At the ML-r²SCAN+rVV10 level, an AuZn(111) (Pm-3m)/LaSc2(111) (Fd-3m) junction (remark: this method failed a lab check) shows a W_sep of 3.36 J/m².